| formula | symmetry | method | F_vib including zero-point energy at 600 K [meV/atom] |
|---|---|---|---|
| trigonal Gd6FeSn2S14 | No. 143 | ML-DFT (r2SCAN) | -150 |
| rhombohedral Si2MgMnO6 | No. 146 | ML-r2SCAN+U | 7 |
| triclinic FeCoH20C8S4O16 | No. 2 | ML-r2SCAN+U+rVV10 | 108 |
| hexagonal Zr14AlCoSi2O35 | No. 194 | ML-DFT (r2SCAN) | -24 |
| monoclinic Ba3ScBiSb2 | No. 11 | ML-DFT (r2SCAN) | -258 |
| cubic Mg3CaTe4 | No. 215 | ML-r2SCAN+rVV10 | -196 |
| rhombohedral SrCa2(PO4)2 | No. 166 | ML-DFT (r2SCAN) | -25 |
| hexagonal CuBeAlSi2S7 | No. 169 | ML-DFT (r2SCAN) | -76 |
| Ca2CuWO6 | P21/c | ML-r2SCAN+U | -56 |
| tetragonal RbLaHfO4 | No. 129 | ML-DFT (r2SCAN) | -101 |
| monoclinic TlCoZrSe3 | No. 11 | ML-r2SCAN+rVV10 | -206 |
| trigonal K2TaF6 | No. 164 | ML-DFT (r2SCAN) | -142 |
| cubic HfSr5 | No. 216 | ML-DFT (r2SCAN) | -274 |
| monoclinic Ca2FeWO6 | No. 14 | ML-r2SCAN+U | -56 |
| triclinic RbCrBr3 | No. 2 | ML-r2SCAN+U+rVV10 | -242 |
| monoclinic LiCeSe2 | No. 14 | ML-r2SCAN+U | -173 |
| orthorhombic Ag2BaFeF7 | No. 74 | ML-r2SCAN+U | -147 |
| trigonal SrCoO2 | No. 152 | ML-r2SCAN+U | -98 |
| rhombohedral Ba2MnNbS6 | No. 166 | ML-DFT (r2SCAN) | -162 |
| Nd2Ti2InF9 | P3m1 | ML-r2SCAN+U | -123 |
| rhombohedral LaAlO3 | No. 161 | ML-DFT (r2SCAN) | -38 |
| MgZn2N2 | P-3m1 | ML-DFT (r2SCAN) | -78 |
| Cs3NaMo2O8 | P-1 | ML-DFT (r2SCAN) | -129 |
| orthorhombic GeO | No. 31 | ML-r2SCAN+rVV10 | -83 |
| Mg2CdSe3 | Cmc21 | ML-DFT (r2SCAN) | -171 |
| trigonal Mg4Sb2O9 | No. 165 | ML-r2SCAN+U | -16 |
| monoclinic Rb3Cr15Co2P2Se26 | No. 12 | ML-DFT (r2SCAN) | -158 |
| orthorhombic BaTb2ZnTe5 | No. 62 | ML-DFT (r2SCAN) | -242 |
| trigonal NiLa3S6 | No. 163 | ML-DFT (r2SCAN) | -154 |
| Mn2TiGe4O12 | I-42d | ML-r2SCAN+U | -30 |
| monoclinic SrSi3 | No. 8 | ML-r2SCAN+rVV10 | -117 |
| triclinic Cs2Y6Zn4Ga23 | No. 2 | ML-DFT (r2SCAN) | -192 |